Neural-network predictions

Formula & Space group & System & Functional & Remark & Transition level above valence band (+1/0) [eV] \\
\hline
Ca3VN3 & Cmcm & P substituting for N (P_{N}) & ML-DD-RSH-CAM & further charges may be stable & 0.33 \\
Zn3MnSe4 & I-42m & Cl on Se's site & ML-HSE & further charges may be stable & 2.42 \\